A fitted model's guesses for materials that may not exist (not simulated directly):

* SrCoNiP2 (I-4m2): ML-r2SCAN estimated band gap 0.0 eV
* μ-Ta₆Ni₇: ML-r2SCAN ωp 2.4 eV
* MgZnO₂ (Pmc2₁), N incorporated on the O sublattice: ML-HSE06 (remark: further charges may be stable) transition level ε(0/1-) measured from the VBM 2.3 eV
* Mo₃InSi₅ (P3₂21), (0001) slab: ML-r2SCAN E_ads(H) from r2SCAN -0.3 eV
* Bi/CdS(0001) stack: ML-r2SCAN interface energy 0.5 J/m²
* Dy₁₀In₂Ge₃S₈O₁₂ (Pnma): ML-r²SCAN+U formation energy per atom -2.8 eV atom⁻¹
* La₆CuW₂O₁₃H₅ (P1̄), (11̄0) slab: ML-RPBE ΔE_ads(CO) at the RPBE level -0.7 eV
* amorphous Al53Hf21Sr14Ti12 oxide: ML-r2SCAN (remark: a learned potential made the glass) static relative permittivity εr 13